README: all listed values are machine-learned estimates of what the stated method would give and should not be cited as calculations or measurements. Some random noise has been added.

Applied to Sn on Si's site next to interstitial S in zinc-blende SiGe (F-43m, an ordered alloy), ML-DFT-HSE06 gives the complex binding energy for neutral pair from neutral constituents (energy released on pairing) as 0.30 eV.
We report the ML-DFT-r2SCAN work of separation after relaxation for RuAl(110) on TaB(111) with C impurities at 1.3e15 cm⁻² where the two meet (remark: not checked against measurements) as 2.9 J/m².
The ML-DFT-HSE06 result for the binding energy (positive if they attract) (between neutral defects) of Si replacing O next to a W interstitial in C-type Y2O3 is about 3.8 eV.
For CuAu(101) on tetragonal zirconia-type HfO2(101) with F at a dose of 8.9e14 cm^-2 trapped beneath the film (remark: this method failed a lab check: a work of adhesion's change between two substrates), ML-r2SCAN+rVV10 gives the relaxed work of separation (impurity left on the energetically preferred surface) as 1.48 J/m².
The ML-DFT-HSE06 value of the E_b (neutral pair from neutral constituents, > 0 is attractive) for a Sb atom occupying an Al lattice site adjacent to the O vacancy in θ-Al2O3 (C2/m) is 3.86 eV.
For the relaxed interfacial work of separation for KCl(001) coated with Mo(110), with a sheet density of 4.6e14 P atoms per cm² at the boundary (remark: not checked against measurements), the ML-DFT-r2SCAN value is 0.1 J/m².
With ML-DFT-HSE06, the binding energy (positive if they attract) (between neutral defects) for Cd on La's site next to interstitial S in hexagonal La2O3 (P-3m1) is about 1.8 eV.
For reference, the ML-DFT-HSE06 complex binding energy (energy released on pairing) for neutral defects for W on Sn's site next to interstitial Cl in alpha-SnO (P4/nmm) is 1.8 eV.
Going by ML-DFT-r2SCAN, the best-site segregation energy (interface minus semiconductor interior) for the a-B0.9Hf0.1O1.55/Si(100) interface with the Te-on-Si substitution (remark: an idealized interface; a learned potential made the glass) should be about -0.6 eV.
Using ML-DFT-HSE06, we find that the binding energy of the complex for neutral pair from neutral constituents (positive means attraction) for O at the S position adjacent to a Zr interstitial in cubic ZnS is 2.25 eV.
